Machine-learning estimates, not calculations

Crystal & System & Functional & Energy barrier for diffusion (excluding formation) [eV] \\
\hline
3C-SiC & -2 state of interstitial O & estimated HSE06 & 3.1 \\